Estimated by a model fitted to DFT

compound  method  work of separation [J/m²]
Mo₃Ge(100)/Hf₂S(0001) interface  surrogate r2SCAN+rVV10  4.13
Pd₂B(010)/SrNb₄O₆(001) interface  surrogate r2SCAN+rVV10  1.48
Cu₃Al(021)/Pt₂Ge₃(100) interface  surrogate r2SCAN+rVV10  2.7
Pm-3m SrTiO3(100) on Fm-3m HgF2(100)  surrogate r2SCAN+rVV10  1.63